Rough figures, taken from calculations and perturbed at random

{"compound": "GaAs", "space_group": "F-43m", "system": "Sb migration by the interstitial mechanism, zinc-blende, charge +1", "method": "approximate r²SCAN", "ΔEm for 3D migration [eV]": 1.51}
{"compound": "In2O3", "space_group": "Ia-3", "system": "H migration by the interstitial mechanism, bixbyite, charge +1", "method": "approximate HSE", "ΔEm for 3D migration [eV]": 0.96}
{"compound": "La2O3", "space_group": "P-3m1", "system": "Cl migration by the vacancy mechanism, hexagonal, on O's site, paired with a vacancy of O, charge +3", "method": "approximate HSE", "remark": "The guest and the vacancy have formal charges of one sign, so they may repel, and be kept together only by the definition; In r2SCAN a form with the empty site further from the guest, or the host further rearranged, lies up to 0.2 eV below the lowest compact form", "2D migration barrier in the (0 0 1) plane [eV]": 1.23}
{"compound": "polar orthorhombic hafnium oxide", "system": "Vac(Hf)-mediated La(Hf) diffusion, net charge -5", "method": "approximate r²SCAN", "remark": "The r2SCAN search in 96 sites also met a path whose top is at only about 2.7 eV", "2D migration barrier in the (0 1 0) plane [eV]": 2.6}
{"compound": "α-quartz germanium dioxide", "system": "interstitial Li (Liᵢ) diffusion, singly positive", "method": "approximate HSE", "Em along [0 0 1] [eV]": 0.02}
{"compound": "SiC", "space_group": "P63mc", "system": "Ge migration by the interstitial mechanism, 4H, charge 0", "method": "approximate r²SCAN", "2D migration barrier in the (0 0 1) plane [eV]": 2.32}
{"compound": "bixbyite scandium oxide", "system": "interstitial Cu (Cuᵢ) diffusion, doubly positive, unpaired electrons: 1", "method": "approximate HSE", "ΔEm for 3D migration [eV]": 0.92}
{"compound": "zinc-blende ZnSe", "system": "interstitial Fe (Feᵢ) diffusion, singly positive, unpaired electrons: 3", "method": "approximate r²SCAN", "remark": "The search reached its limit of time before it had tried every likely hop, so a lower path is likelier than usual", "ΔEm for 3D migration [eV]": 0.34}
{"compound": "corundum alumina", "system": "interstitial Co (Coᵢ) diffusion, triply positive", "method": "approximate r²SCAN", "remark": "At the highest saddle the closed shell isn't the lowest electronic state; If the spin changes on the way, to 4 unpaired electrons, the barrier in r2SCAN in the smaller cell could be as low as 4.15 eV; If the spin changes on the way, to 2 unpaired electrons, the barrier in r2SCAN could be as low as 3.87 eV; If the spin changes on the way, to 2 unpaired electrons, the barrier in HSE06 could be as low as 3.60 eV", "Em along [0 0 1] [eV]": 4.65}
{"compound": "SiO2", "space_group": "P3221", "system": "Ga migration by the interstitial mechanism, α-quartz, charge +3", "method": "approximate r²SCAN", "Em along [0 0 1] [eV]": 0.14}
{"compound": "diamond-cubic carbon", "system": "Vac(C)-mediated Se(C) diffusion, net charge 0", "method": "approximate r²SCAN", "remark": "r2SCAN's barrier changed by +0.40 eV from the smaller supercell to the larger, so it may not be converged in the cell's size; The program warned of excitonic_instability at the lowest form or on the highest hop, so an electronic state may not be the lowest; At the highest saddle the closed shell isn't the lowest electronic state", "ΔEm for 3D migration [eV]": 9.31}
{"compound": "bulk 2H-tungsten diselenide", "system": "interstitial vanadium diffusion, doubly positive, unpaired electrons: 3", "method": "approximate r²SCAN", "remark": "r2SCAN's barrier changed by -0.15 eV from the smaller supercell to the larger, so it may not be converged in the cell's size; In r2SCAN, at the lowest form or the saddle, the supercell's whole layers have slid past each other by 0.3 Å, which one atom in a real crystal can't cause, so the real barrier may differ", "2D migration barrier in the (0 0 1) plane [eV]": 1.1}
{"compound": "wurtzite gallium nitride", "system": "interstitial In (Inᵢ) diffusion, triply positive", "method": "approximate HSE", "remark": "In r2SCAN a form with the displaced host atom further from the guest, or the host further rearranged, lies up to 0.3 eV below the lowest compact form", "2D migration barrier in the (0 0 1) plane [eV]": 1.19}
{"compound": "wurtzite aluminum nitride", "system": "interstitial S (Sᵢ) diffusion, doubly negative", "method": "approximate r²SCAN", "remark": "r2SCAN's barrier changed by +0.35 eV from the smaller supercell to the larger, so it may not be converged in the cell's size", "2D migration barrier in the (0 0 1) plane [eV]": 0.91}
{"compound": "zircon-type ZrSiO₄", "system": "interstitial Br (Brᵢ) diffusion, singly positive", "method": "approximate r²SCAN", "Em along [0 0 1] [eV]": 0.33}
{"compound": "SnO2", "space_group": "P42/mnm", "system": "Ti migration by the interstitial mechanism, rutile, charge +3, unpaired electrons: 1", "method": "approximate r²SCAN", "remark": "At the lowest form or the saddle a carrier is only weakly bound, and spreads over much of the supercell", "Em along [0 0 1] [eV]": 0.49}
{"compound": "CaF2", "space_group": "Fm-3m", "system": "Sc migration by the vacancy mechanism, fluorite-type, on Ca's site, paired with a vacancy of Ca, charge -1", "method": "approximate HSE", "ΔEm for 3D migration [eV]": 1.64}
{"compound": "ordered zinc-blende Si₀.₅Ge₀.₅", "system": "interstitial Fe (Feᵢ) diffusion, singly positive, unpaired electrons: 3", "method": "approximate HSE", "remark": "The search reached its limit of time before it had tried every likely hop, so a lower path is likelier than usual", "ΔEm for 3D migration [eV]": 0.55}
{"compound": "rock-salt zirconium nitride", "system": "Vac(Zr)-mediated Sn(Zr) diffusion", "method": "approximate r²SCAN", "ΔEm for 3D migration [eV]": 3.72}
{"compound": "rhombohedral yttrium oxyfluoride", "system": "interstitial Hf (Hfᵢ) diffusion, doubly positive, unpaired electrons: 2", "method": "approximate r²SCAN", "remark": "If the spin changes on the way, to 0 unpaired electrons, the barrier in r2SCAN could be as low as 3.91 eV", "2D migration barrier in the (0 0 1) plane [eV]": 4.24}
{"compound": "InGaZnO4", "space_group": "P2/m", "system": "Mg migration by the interstitial mechanism, ordered crystalline, charge +2", "method": "approximate r²SCAN", "Em along [0 1 0] [eV]": 1.46}
{"compound": "orthorhombic disilicon dinitride oxide", "system": "interstitial As (Asᵢ) diffusion, singly negative", "method": "approximate r²SCAN", "Em along [0 0 1] [eV]": 0.79}
{"compound": "zinc-blende ZnS", "system": "Vac(S)-mediated Cl(S) diffusion, singly positive", "method": "approximate HSE", "ΔEm for 3D migration [eV]": 2.8}
{"compound": "diamond-cubic germanium", "system": "interstitial Ru (Ruᵢ) diffusion, net charge 0, unpaired electrons: 2", "method": "approximate HSE", "ΔEm for 3D migration [eV]": 0.34}
{"compound": "zinc-blende aluminum arsenide", "system": "Vac(As)-mediated P(As) diffusion, singly positive", "method": "approximate r²SCAN", "remark": "The lowest form's or the saddle's largest moves, in the smaller cell and then in HSE06, add up to over 0.8 Å, so HSE06's value is less sure", "ΔEm for 3D migration [eV]": 2.4}
{"compound": "zinc-blende indium phosphide", "system": "Vac(In)-mediated Ca(In) diffusion, net charge -4", "method": "approximate HSE", "remark": "The guest and the vacancy have formal charges of one sign, so they may repel, and be kept together only by the definition", "ΔEm for 3D migration [eV]": 1.91}
{"compound": "ZrO2", "space_group": "P21/c", "system": "Si migration by the vacancy mechanism, monoclinic, on Zr's site, paired with a vacancy of Zr, charge -4", "method": "approximate r²SCAN", "2D migration barrier in the (0 1 1̄) plane [eV]": 4.56}
{"compound": "Y3Al5O12", "space_group": "Ia-3d", "system": "C migration by the interstitial mechanism, garnet, charge +4", "method": "approximate r²SCAN", "ΔEm for 3D migration [eV]": 2.35}
{"compound": "orthorhombic yttrium fluoride", "system": "interstitial Al (Alᵢ) diffusion, singly positive", "method": "approximate r²SCAN", "Em along [0 1 0] [eV]": 0.89}
{"compound": "rock-salt titanium carbide", "system": "Vac(Ti)-mediated Pt(Ti) diffusion", "method": "approximate r²SCAN", "remark": "The search reached its limit of time before it had tried every likely hop, so a lower path is likelier than usual; In r2SCAN the search met a form with two or more host atoms on other elements' sites, 3.2 eV under the path's top; The C atoms round a vacancy of Ti can bond to each other in many ways, of which a search meets only some", "ΔEm for 3D migration [eV]": 6.19}
{"compound": "fluorite-type nickel disilicide", "system": "Vac(Ni)-mediated Au(Ni) diffusion", "method": "approximate r²SCAN", "remark": "In r2SCAN the search met a form with two or more host atoms on other elements' sites, 3.1 eV under the path's top", "ΔEm for 3D migration [eV]": 3.26}
{"compound": "fcc rhodium", "system": "interstitial B (Bᵢ) diffusion", "method": "approximate r²SCAN", "ΔEm for 3D migration [eV]": 2.18}